{"compound": "barium sulfate (100)/vanadium(110) interface", "method": "ML-r²SCAN+rVV10 with HSE06 band edges", "n-SBH [eV]": 2.5}
{"compound": "polar orthorhombic hafnia-type zirconia(210)/iron(110) interface", "method": "ML-r²SCAN+rVV10 with HSE06 band edges", "n-SBH [eV]": 1.7}
{"compound": "Cu(111) on AlF3(01−12) (rhombohedral trifluoride structure)", "method": "ML-r²SCAN+rVV10 with HSE06 band edges", "n-SBH [eV]": 2.0}
{"compound": "magnesium carbonate (10−14)/CuZn(110) interface", "method": "ML-r²SCAN+rVV10 with HSE06 band edges", "n-SBH [eV]": 2.9}
{"compound": "calcium zirconate (001)/CuPd(110) interface", "method": "ML-r²SCAN+rVV10 with HSE06 band edges", "n-SBH [eV]": 2.3}
{"compound": "α-silicon nitride-type silicon nitride (10−10)/yttrium(0001) interface", "method": "ML-r²SCAN+rVV10 with HSE06 band edges", "n-SBH [eV]": 3.3}
{"compound": "Ir(001) on YVO4(110) (zircon structure)", "method": "ML-r²SCAN+rVV10 with HSE06 band edges", "n-SBH [eV]": 0.7}
{"compound": "magnesium fluoride (110)/tin(100) interface", "method": "ML-r²SCAN+rVV10 with HSE06 band edges", "n-SBH [eV]": 2.6}
{"compound": "magnesium fluoride (110)/lead(001) interface", "method": "ML-r²SCAN+rVV10 with HSE06 band edges", "n-SBH [eV]": 2.3}
{"compound": "Ag(001) on ScPO4(100) (zircon structure)", "method": "ML-r²SCAN+rVV10 with HSE06 band edges", "n-SBH [eV]": 1.8}
{"compound": "tungsten trioxide (010)/iridium(001) interface", "method": "ML-r²SCAN+rVV10 with HSE06 band edges", "n-SBH [eV]": 0.1}
{"compound": "magnesium tungstate (010)/niobium(110) interface", "method": "ML-r²SCAN+rVV10 with HSE06 band edges", "n-SBH [eV]": 0.5}
{"compound": "NiAl(110) on NaF(001) (rock salt structure)", "method": "ML-r²SCAN+rVV10 with HSE06 band edges", "n-SBH [eV]": 3.3}
{"compound": "calcium molybdate (001)/cobalt(0001) interface", "method": "ML-r²SCAN+rVV10 with HSE06 band edges", "n-SBH [eV]": 0.7}
{"compound": "strontium molybdate (001)/titanium nitride (001) interface", "method": "ML-r²SCAN+rVV10 with HSE06 band edges", "n-SBH [eV]": 0.4}
{"compound": "tellurium dioxide (101)/tungsten(110) interface", "method": "ML-r²SCAN+rVV10 with HSE06 band edges", "n-SBH [eV]": 1.9}
{"compound": "lanthanum scandate (010)/lanthanum(111) interface", "method": "ML-r²SCAN+rVV10 with HSE06 band edges", "n-SBH [eV]": 1.7}
{"compound": "aluminum fluoride (11−20)/lanthanum(111) interface", "method": "ML-r²SCAN+rVV10 with HSE06 band edges", "n-SBH [eV]": 2.3}
{"compound": "calcium oxide (001)/osmium(0001) interface", "method": "ML-r²SCAN+rVV10 with HSE06 band edges", "n-SBH [eV]": 3.0}
{"compound": "lanthanum phosphate (010)/bismuth(0001) interface", "method": "ML-r²SCAN+rVV10 with HSE06 band edges", "n-SBH [eV]": 3.7}
{"compound": "Pt3Sn(111) on YTaO4(−111) (M′-fergusonite structure)", "method": "ML-r²SCAN+rVV10 with HSE06 band edges", "n-SBH [eV]": 2.3}
{"compound": "CuPd(110) on BaO-ended BaSnO3(001) (cubic perovskite structure)", "method": "ML-r²SCAN+rVV10 with HSE06 band edges", "n-SBH [eV]": 0.2}
{"compound": "BaO-terminated barium stannate (001)/titanium nitride (001) interface", "method": "ML-r²SCAN+rVV10 with HSE06 band edges", "n-SBH [eV]": -0.7}
{"compound": "zinc blende-type boron nitride (110)/potassium(110) interface", "method": "ML-r²SCAN+rVV10 with HSE06 band edges", "n-SBH [eV]": 1.1}